Calculated results with some random noise added

approximate HSE06 predicts that N at a site normally held by O next to Sr at a site normally held by Hf in polar orthorhombic HfO2 has a binding energy of the pair in charge state -1 of 0.35 eV.